| compound | method | remark | Ec − EF at the interface [eV] |
|---|---|---|---|
| orthorhombic SrCaSn(001) with a hexagonal MoP(10-11) overlayer | ML-r2SCAN+rVV10 with HSE06 band edges | this method failed a lab check | 0.5 |